Within ML-HSE06 + spin-orbit coupling, Zn0.3125Cd0.6875Se/In0.4375Ga0.5625As0.75Sb0.25 on InP(001) (remark: this method failed a lab check) is found to have a hole barrier from the first layer into the second of -1.09 eV.